Rough figures, taken from calculations and perturbed at random

## tetragonal ZrSiO4 (space group No. 141), arsenic diffusing interstitially, zircon-type, q=+3
approximate r2SCAN results
[0 0 1] migration barrier: 1.31 eV

## w-AlN, C_{N}-Y_{Al} complex
approximate HSE06 results
pairing energy (neutral pair from neutral constituents, isolated defects minus complex): -0.06 eV

## HfO2 (space group Pca21), Si on Hf's site
approximate HSE06 results
acceptor ionization energy (0/-1): 5.1 eV

## Al2O3 (space group C2/m), Br migration by the interstitial mechanism, θ-phase, charge -1
approximate r2SCAN results
remark: In r2SCAN a form with the displaced host atom further from the guest, or the host further rearranged, lies up to 0.5 eV below the lowest compact form
[0 1 0] migration barrier: 1.38 eV

## Si-I, S_{Si}-Si_{i} complex
approximate HSE06 results
remark: S_Si–Si_i(0) has rearranged away from the named sites
pairing energy (Fermi level at the conduction band minimum, isolated defects minus complex): 4.22 eV

## monoclinic Ga2O3, Ca_{Ga}-Zr_{Ga} complex
approximate HSE06 results
pairing energy ((Ca_{Ga}–Zr_{Ga})^0 from Ca_{Ga}^-1 + Zr_{Ga}^+1, isolated defects minus complex): 0.51 eV

## monoclinic InGaZnO4 (space group No. 10), Al_{Zn}-Hf_{In} complex, ordered alloy structure
approximate HSE06 results
pairing energy (neutral pair from neutral constituents, isolated defects minus complex): -0.45 eV

## cubic ZnSe (space group No. 216), nitrogen diffusing interstitially, zinc-blende, q=0, unpaired electrons: 1
approximate r2SCAN results
E_mig for 3D diffusion: 1.39 eV

## alpha-quartz SiO2 (space group P3221), C on O's site next to interstitial Li
approximate HSE06 results
pairing energy (neutral pair from neutral constituents, isolated defects minus complex): 3.43 eV

## wurtzite GaN (space group P63mc), Fe on Ga's site next to interstitial F
approximate HSE06 results
remark: Fe_Ga–F_i(+1) can rearrange into a lower defect; Fe_Ga–F_i can rearrange into a lower defect
donor ionization energy (+1/0): 3.09 eV

## anatase TiO2 (space group No. 141), Nb_{Ti}-Y_{Ti} complex
approximate HSE06 results
trap level Et − Ev (+1/0): 1.06 eV

## bixbyite Y2O3, Ca_{Y}-Zr_{Y} complex
approximate HSE06 results
acceptor ionization energy (0/-1): 5.53 eV

## zinc-blende InP (space group No. 216), Si_{In}-H_{i} complex
approximate HSE06 results
pairing energy (neutral pair from neutral constituents, isolated defects minus complex): 1.17 eV

## SiC (space group F-43m), As migration by the vacancy mechanism, 3C, on Si's site, paired with a vacancy of Si, charge +1
approximate HSE06 results
remark: In r2SCAN the search met a form with two or more host atoms on other elements' sites, 2.7 eV under the path's top; The program warned of excitonic_instability at the lowest form or on the highest hop, so an electronic state may not be the lowest; At the highest saddle the closed shell isn't the lowest electronic state; If the spin changes on the way, to 2 unpaired electrons, the barrier in r2SCAN could be as low as 5.59 eV; If the spin changes on the way, to 2 unpaired electrons, the barrier in HSE06 could be as low as 6.25 eV
E_mig for 3D diffusion: 6.88 eV

## CuAu-I ordered InGaAs2, Te_{As}-V_{As} complex, ordered alloy structure
approximate HSE06 results
pairing energy (Fermi level at the conduction band minimum, isolated defects minus complex): 0.02 eV